{"compound": "amorphous SiTaLaOx (Si:Ta:La = 53:35:12)", "method": "ML-r2SCAN", "remark": "a learned potential made the glass", "predicted electronic gap counting tail states [eV]": 4.00}
{"compound": "amorphous Mg59Ta17Sb15Al9 oxide", "method": "ML-r2SCAN", "remark": "a learned potential made the glass", "predicted electronic gap counting tail states [eV]": 3.59}
{"compound": "amorphous SiTaTiOx (Si:Ta:Ti = 53:28:19)", "method": "ML-HSE06", "remark": "a learned potential made the glass", "predicted electronic gap counting tail states [eV]": 4.76}
{"compound": "amorphous Ge–Si–Sb–Se (11 at.% Ge, 9 at.% Si, 20 at.% Sb and 60 at.% Se)", "method": "ML-HSE06", "remark": "a learned potential made the glass", "predicted electronic band gap ignoring tail states [eV]": 2.20}
{"compound": "amorphous SiYTaTiOx (Si:Y:Ta:Ti = 67:24:5:4)", "method": "ML-r2SCAN", "remark": "a learned potential made the glass", "predicted electronic gap counting tail states [eV]": 3.76}
{"compound": "amorphous SiInMgOx (Si:In:Mg = 64:30:6)", "method": "ML-HSE06", "remark": "a learned potential made the glass", "predicted electronic gap counting tail states [eV]": 4.69}
{"compound": "amorphous Si-Al-Ti-O-N (cation ratio Si:Al:Ti = 60:35:5, N/(N+O) = 0.17)", "method": "ML-HSE06", "remark": "a learned potential made the glass", "predicted electronic gap counting tail states [eV]": 3.76}
{"compound": "amorphous Ge–Si–Se (44 at.% Ge, 6 at.% Si and 50 at.% Se)", "method": "ML-r2SCAN+D3", "remark": "a learned potential made the glass", "predicted electronic band gap ignoring tail states [eV]": 1.52}
{"compound": "amorphous Ge-Mg-O-N (cation ratio Ge:Mg = 62:38, N/(N+O) = 0.33)", "method": "ML-HSE06", "remark": "a learned potential made the glass", "predicted electronic gap counting tail states [eV]": 3.57}
{"compound": "amorphous Ge–As–Se–S (23 at.% Ge, 6 at.% As, 31 at.% Se and 40 at.% S)", "method": "ML-HSE06", "remark": "a learned potential made the glass", "predicted electronic band gap ignoring tail states [eV]": 2.74}
{"compound": "amorphous Ti64Si36 oxide", "method": "ML-r2SCAN", "remark": "a learned potential made the glass", "predicted electronic gap counting tail states [eV]": 3.00}
{"compound": "amorphous Al-Si-O-N (cation ratio Al:Si = 65:35, N/(N+O) = 0.21)", "method": "ML-HSE06", "remark": "a learned potential made the glass", "predicted electronic gap counting tail states [eV]": 4.45}
{"compound": "amorphous Si-Y-O-N (cation ratio Si:Y = 67:33, N/(N+O) = 0.4)", "method": "ML-HSE06", "remark": "a learned potential made the glass", "predicted electronic gap counting tail states [eV]": 4.42}
{"compound": "amorphous SiTaOx (Si:Ta = 69:31)", "method": "ML-HSE06", "remark": "a learned potential made the glass", "predicted electronic gap counting tail states [eV]": 5.31}
{"compound": "amorphous TaSiAlOx (Ta:Si:Al = 39:31:30)", "method": "ML-HSE06", "remark": "a learned potential made the glass", "predicted electronic gap counting tail states [eV]": 4.89}
{"compound": "amorphous Ga–As–Te–Se (7 at.% Ga, 52 at.% As, 3 at.% Te and 38 at.% Se)", "method": "ML-HSE06", "remark": "a learned potential made the glass", "predicted electronic band gap ignoring tail states [eV]": 1.88}
{"compound": "amorphous gallium magnesium oxide (Mg/(Ga+Mg) = 0.23)", "method": "ML-r2SCAN", "remark": "a learned potential made the glass", "predicted electronic gap counting tail states [eV]": 3.19}
{"compound": "amorphous Ge13S64Se23", "method": "ML-r2SCAN+D3", "remark": "a learned potential made the glass", "predicted electronic band gap ignoring tail states [eV]": 2.19}
{"compound": "amorphous Si76Ni17Sr7 oxynitride with 20% N", "method": "ML-r2SCAN", "remark": "a learned potential made the glass", "predicted electronic gap counting tail states [eV]": 2.98}
{"compound": "amorphous Ge–Si–Se (18 at.% Ge, 14 at.% Si and 68 at.% Se)", "method": "ML-r2SCAN+D3", "remark": "a learned potential made the glass", "predicted electronic band gap ignoring tail states [eV]": 1.87}
{"compound": "amorphous Si-Mg-O-N (cation ratio Si:Mg = 67:33, N/(N+O) = 0.14)", "method": "ML-r2SCAN", "remark": "a learned potential made the glass", "predicted electronic gap counting tail states [eV]": 3.67}
{"compound": "amorphous Sb–Se (13 at.% Sb and 87 at.% Se)", "method": "ML-HSE06", "remark": "a learned potential made the glass", "predicted electronic band gap ignoring tail states [eV]": 1.75}
{"compound": "amorphous AlSrSiOx (Al:Sr:Si = 54:35:11)", "method": "ML-r2SCAN", "remark": "a learned potential made the glass", "predicted electronic gap counting tail states [eV]": 3.95}
{"compound": "amorphous Ge–Si–Te–Se (12 at.% Ge, 17 at.% Si, 58 at.% Te and 13 at.% Se)", "method": "ML-HSE06", "remark": "a learned potential made the glass", "predicted electronic band gap ignoring tail states [eV]": 1.57}